However they are worded, all statements below give machine-learned estimates of the named method's results, not calculations or measurements. Some random noise has been added.

Modelling S at an interstitial site directly beside one Pd atom in an interstitial position in SiGe with surrogate HSE06, one finds that the pair binding energy (energy of the isolated neutral defects minus that of the neutral pair) is about 1.13 eV.
Surrogate r2SCAN predicts the relaxed separation energy per unit area for Re(0001) bonded to MgWO4(-111) (wolframite structure) with 9.0 atoms of Si per square nanometre in between (remark: not checked against measurements) to be 0.9 J/m2.
Next is a substitutional Be atom sitting between the amorphous CaO film and the Si(001) surface (remark: an idealized interface; a learned potential made the glass), where surrogate r2SCAN puts the interfacial segregation energy (energy at the preferred interface site, taking the semiconductor interior as zero) at -1.2 eV.
The value we adopt for the surrogate HSE06 binding energy (energy released when two neutral defects form a neutral pair) of the nearest-neighbour configuration of an empty F lattice site and Si substituting for F in fluorite CaF2 is about 2.3 eV.
For the Zn(0001)/V-ended V3Si(111) (A15 structure) interface with a sheet density of 9.3e14 H atoms per cm² (remark: this method has passed no lab check, and failed one on pairs that react), the separation energy per unit area (after relaxation, impurity kept on the side that minimizes the energy) expected from surrogate r2SCAN+rVV10 is 2.14 J/m2.
According to surrogate HSE06, the defect binding energy (pair and separate parts all uncharged, positive means bound) for the F_i defect and a single Sb atom replacing Zr in adjacent positions in the monoclinic ZrO2 lattice equals 4.2 eV.
For Cu3Se2 on Si(110) with a single Li interstitial at the interface (remark: an idealized interface), the minimum segregation energy (interface minus semiconductor interior, at the most favourable site) expected from surrogate r2SCAN is -1.7 eV.
The short answer is that the surrogate r2SCAN best-site segregation energy (interface minus semiconductor interior) for the Bi-on-Si substitution at the interface between Sc3In and Si(110) (remark: an idealized interface) is -0.8 eV.
For an interface between ErSb and Si(110) containing one Mn atom in an interstitial position (remark: an idealized interface), surrogate r2SCAN gives the energy of segregation (dopant at the optimal interface site minus dopant in the semiconductor) as -1.9 eV.
